Machine-learning estimates for known or invented materials:

Ni5CaSb3 [Cmcm, No. 63], Sb–Ca exchange defect, charge: 0 by ML-r2SCAN+rVV10 => site-exchange energy for two neighboring atoms 2.4 eV
Ba3YB9O18 [P63/m], Ba and Y on each other's sites, charge: 0 by ML-DFT-r2SCAN => site-exchange energy for two neighboring atoms 2.2 eV
Ni6SrP2 [Cmmm, No. 65], P–Sr exchange defect, charge: 0 by ML-DFT-r2SCAN => site-exchange energy for two neighboring atoms 4.4 eV
SnPrGe [Cmcm, No. 63], Sn–Ge exchange defect, charge: 0 by ML-DFT-r2SCAN => site-exchange energy for two neighboring atoms 0.4 eV
AuTi2 [I4/mmm, No. 139], Au–Ti exchange defect, charge: 0 by ML-DFT-r2SCAN => site-exchange energy for two neighboring atoms 1.9 eV
Ti6Fe3Mo6As6O40 [Cmmm], Fe and Ti on each other's sites, charge: 0 by ML-r2SCAN+U => site-exchange energy for two neighboring atoms 0.4 eV
PtNi [P4/mmm, No. 123], Ni–Pt exchange defect, charge: 0 by ML-DFT-r2SCAN => site-exchange energy for two neighboring atoms 0.5 eV
Zr3Sc [P63/mmc, No. 194], Sc–Zr exchange defect, charge: 0 by ML-DFT-r2SCAN => site-exchange energy for two neighboring atoms 0.2 eV
Ta2CTe2 [R-3m, No. 166], C–Ta exchange defect, charge: 0 by ML-DFT-r2SCAN => site-exchange energy for two neighboring atoms 8.4 eV
magnesium telluride [Pnma, No. 62], Mg–Te exchange defect, charge: 0 by ML-r2SCAN+rVV10 => site-exchange energy for two neighboring atoms 6.2 eV
MoMg3O6 [P21/c, No. 14], Mg–Mo exchange defect, charge: 0 by ML-DFT-r2SCAN => site-exchange energy for two neighboring atoms 2.8 eV
Rh15FeO24 [R3, No. 146], Rh–Fe exchange defect, charge: 0 by ML-r2SCAN+U => site-exchange energy for two neighboring atoms 0.3 eV
CH5N3 [P212121, No. 19], H–N exchange defect, charge: 0 by ML-r2SCAN+rVV10 => site-exchange energy for two neighboring atoms 0.9 eV
Y4SiSe3 [I4/mmm, No. 139], Si–Y exchange defect, charge: 0 by ML-DFT-r2SCAN => site-exchange energy for two neighboring atoms 8.8 eV
MnNb3O6 [P6322], Mn and Nb on each other's sites, charge: 0 by ML-DFT-r2SCAN => site-exchange energy for two neighboring atoms 2.0 eV
platinum disulfide [P21/c, No. 14], S–Pt exchange defect, charge: 0 by ML-DFT-r2SCAN => site-exchange energy for two neighboring atoms 3.9 eV
Ni3Si4O14 [P-1, No. 2], Si–Ni exchange defect, charge: 0 by ML-r2SCAN+U => site-exchange energy for two neighboring atoms 2.0 eV
Au3Cr [Pm-3m, No. 221], Cr–Au exchange defect, charge: 0 by ML-DFT-r2SCAN => site-exchange energy for two neighboring atoms 0.8 eV
La2PdPtAu [P-6m2], Au and La on each other's sites, charge: 0 by ML-DFT-r2SCAN => site-exchange energy for two neighboring atoms 2.6 eV
In7Cu2Ti [I4/mmm, No. 139], Ti–Cu exchange defect, charge: 0 by ML-DFT-r2SCAN => site-exchange energy for two neighboring atoms 1.1 eV
WYN3 [R3c, No. 161], W–N exchange defect, charge: 0 by ML-DFT-r2SCAN => site-exchange energy for two neighboring atoms 8.2 eV
HfAl2Se5 [C2/m, No. 12], Se–Hf exchange defect, charge: 0 by ML-DFT-r2SCAN => site-exchange energy for two neighboring atoms 4.5 eV
CoSmGe [Pnma, No. 62], Co–Ge exchange defect, charge: 0 by ML-DFT-r2SCAN => site-exchange energy for two neighboring atoms 1.8 eV
ScRh2 [Fd-3m], Rh and Sc on each other's sites, charge: 0 by ML-DFT-r2SCAN => site-exchange energy for two neighboring atoms 2.4 eV
InCu2Zr2 [P42/mnm, No. 136], Zr–Cu exchange defect, charge: 0 by ML-DFT-r2SCAN => site-exchange energy for two neighboring atoms 2.6 eV
AuVTi2 [P21/m, No. 11], V–Au exchange defect, charge: 0 by ML-DFT-r2SCAN => site-exchange energy for two neighboring atoms 0.6 eV
In3FeO6 [P-1], Fe and In on each other's sites, charge: 0 by ML-DFT-r2SCAN => site-exchange energy for two neighboring atoms 0.8 eV
ErAgS2 [I41md], Ag and Er on each other's sites, charge: 0 by ML-r2SCAN+rVV10 => site-exchange energy for two neighboring atoms 0.9 eV
cadmium germanium arsenide [I-42d, No. 122], Cd–Ge exchange defect, charge: 0 by ML-r2SCAN+rVV10 => site-exchange energy for two neighboring atoms 1.3 eV
ZnPt3Rh4 [C2/m, No. 12], Zn–Pt exchange defect, charge: 0 by ML-DFT-r2SCAN => site-exchange energy for two neighboring atoms 0.0 eV
Bi3Mg5 [P63/mcm, No. 193], Bi–Mg exchange defect, charge: 0 by ML-r2SCAN+rVV10 => site-exchange energy for two neighboring atoms 2.2 eV
AgLuO2 [Pna21], Ag and Lu on each other's sites, charge: 0 by ML-DFT-r2SCAN => site-exchange energy for two neighboring atoms 1.8 eV